Crystal  Space group  Method  Result
cubic perovskite NaSbO3  -  ML-DD-RSH-CAM with spin-orbit coupling  predicted band gap 3.7 eV
CrCa2SbO6 (001) surface  P2_1/m, No. 11  ML-r2SCAN+U+rVV10  surface energy 1.6 J/m2